Estimates from a network trained on simulations (not simulated directly):

[ML-r2SCAN meta-GGA] Mg₅Zn₃Hg₃Se₅S₆(1-10) surface (P1, no. 1): surface energy = 0.44 J/m²